Estimated by a model fitted to DFT

[ML-predicted r²SCAN+rVV10] BiTi8O7(010) (Cmmm) covered by Zr2Ni(110) (I4/mcm): work of separation (WoS) = 2.65 J/m²